Surrogate-model predictions

formula & functional & remark & interface separation energy [J m⁻²] \\
\hline
HfSi(210) (Pnma) on HfO2(001) (Pbca) & ML-estimated r2SCAN+rVV10 & this method failed a lab check: work of separation & 2.08 \\
Pm-3m CoGa(110) on Fm-3m ScAs(100) & ML-estimated r2SCAN+rVV10 & - & 1.72 \\
I41/amd Mo2N(001) on R-3m CuCrO2(1-102) & ML-estimated r2SCAN+rVV10 & this method failed a lab check: work of separation & 2.43 \\
ZrB2(0001) (P6/mmm) on HfS2(0001) (P-3m1) & ML-estimated r2SCAN+rVV10 & this method failed a lab check: work of separation & 2.19 \\
I-42m Cu2CdGeTe4(001) on Fm-3m MgO(100) & ML-estimated r2SCAN+rVV10 & - & 0.54 \\
HoHg(110) (Pm-3m) on ZrSe3(001) (P2_1/m) & ML-estimated r2SCAN+rVV10 & this method failed a lab check: work of separation & 1.99 \\
Sb2TeSe2(0001) (R3m) on RuGa2(001) (Fddd) & ML-estimated r2SCAN+rVV10 & - & 0.97 \\
C2/m Al2O3(100) on F-43m SiGe(110) & ML-estimated r2SCAN+rVV10 & - & 0.33 \\
LuMg(110) (Pm-3m) on BaMg2As2(10-11) (P-3m1) & ML-estimated r2SCAN+rVV10 & this method failed a lab check: work of separation & 0.96 \\
MoSi2(001) (I4/mmm) on TiTc(110) (Pm-3m) & ML-estimated r2SCAN+rVV10 & - & 4.67 \\
ScGe2(010) (Cmcm) on Si(111) (Fd-3m) & ML-estimated r2SCAN+rVV10 & this method failed a lab check: work of separation & 2.44 \\
P63/mmc MnAs(10-10) on Fm-3m Co2FeAl(110) & ML-estimated r2SCAN+rVV10 & - & 2.37 \\